Machine-learning estimates, not calculations

Compound & Theory & Remark & Separation work [J/m2] \\
\hline
PtSi (101) deposited on Ga (001) & ML-r²SCAN+rVV10 & - & 2.06 \\
La2BiO2 (103) deposited on BaAg2 (011) & ML-r²SCAN+rVV10 & - & 0.83 \\
W2B (001) deposited on Cu3TaS4 (110) & ML-r²SCAN+rVV10 & this method failed a lab check: work of separation & 2.38 \\
trigonal La2O3 (01-11) deposited on AlGaN2 (100) [wurtzite (11-20)] & ML-r²SCAN+rVV10 & - & 2.15 \\